Values estimated by a neural network for possibly hypothetical materials (not calculations).

a-Mg20Hf17.6Si2.4O60 by ML-r2SCAN+rVV10 (remark: a learned potential made the glass) -> volumetric mass density 6.5 g/cc
a-Sn18.2Zn9.3Hf5.6Ga4.1O62.9 by ML-r2SCAN+rVV10 (remark: a learned potential made the glass) -> volumetric mass density 6.8 g/cc